{"formula": "CeZn", "sg": "P4/mmm", "xc": "ML-r2SCAN", "imaginary dielectric function ε2 (interband only) at 0.5 eV": 51}
{"formula": "Zr6CuPt", "sg": "Pm-3", "xc": "ML-r2SCAN", "imaginary dielectric function ε2 (interband only) at 0.5 eV": 91}
{"formula": "Ca2InSi2", "sg": "P4/mbm", "xc": "ML-r2SCAN", "imaginary dielectric function ε2 (interband only) at 0.5 eV": 25}
{"formula": "Zn2NiAg12Pd", "sg": "P4/mmm", "xc": "ML-r2SCAN", "imaginary dielectric function ε2 (interband only) at 0.5 eV": 85}
{"formula": "Zr3Se", "sg": "C2", "xc": "ML-r2SCAN+rVV10", "imaginary dielectric function ε2 (interband only) at 0.5 eV": 69}
{"formula": "LaMg11In", "sg": "C2/m", "xc": "ML-r2SCAN", "imaginary dielectric function ε2 (interband only) at 0.5 eV": 90}
{"formula": "BaNiSb2", "sg": "Cmcm", "xc": "ML-r2SCAN+rVV10", "imaginary dielectric function ε2 (interband only) at 0.5 eV": 50}
{"formula": "Sr3Pd3Al", "sg": "R3", "xc": "ML-r2SCAN", "imaginary dielectric function ε2 (interband only) at 0.5 eV": 74}